Rough figures, taken from calculations and perturbed at random

Task: estimate the approximate HSE06 result for the Ca_Hf-Ca_Hf complex in monoclinic HfO2 (remark: the host may rearrange around Ca_Hf–Ca_Hf(-1); the host may rearrange around Ca_Hf–Ca_Hf(-2)).
Answer: CBM-referenced depth of ε(-1/-2) 4.62 eV